Machine-learning estimates, not calculations

film of AlF$_{3}$(0001) on CaMg$_{2}$Sb$_{2}$(0001)
functional: ML-predicted r2SCAN+rVV10
work of separation: 1.2 J m⁻²

film of hexagonal C(0001) on Nb$_{5}$B$_{6}$(010)
functional: ML-predicted r2SCAN+rVV10
work of separation: 1.6 J m⁻²

film of Bi(0001) on La$_{2}$O$_{2}$Te(103)
functional: ML-predicted r2SCAN+rVV10
remark: this method failed a lab check: work of separation
work of separation: 0.45 J m⁻²

film of FeAl$_{6}$(001) on Ba$_{2}$TiO$_{4}$(001)
functional: ML-predicted r2SCAN+rVV10
remark: this method failed a lab check: work of separation
work of separation: 1.47 J m⁻²

film of Co$_{2}$FeAl(110) on CaO(100)
functional: ML-predicted r2SCAN+rVV10
remark: this method failed a lab check: work of separation
work of separation: 0.8 J m⁻²

film of ZrS$_{3}$(001) on Cu$_{2}$SiS$_{3}$(010)
functional: ML-predicted r2SCAN+rVV10
work of separation: 0.28 J m⁻²

film of Rb$_{2}$TeCl$_{6}$(111) on TlF(001)
functional: ML-predicted r2SCAN+rVV10
work of separation: 0.25 J m⁻²

P4/mbm Hf3Ge2(110) on P63/mmc Tm(10-10)
functional: ML-predicted r2SCAN+rVV10
work of separation: 3.23 J m⁻²